| Crystal | Method | Minimum interfacial distance [angstrom] |
|---|---|---|
| film of rhombohedral ZnCO3 (10-14) on cubic TiN (100) | ML-r2SCAN+rVV10 | 2.0 |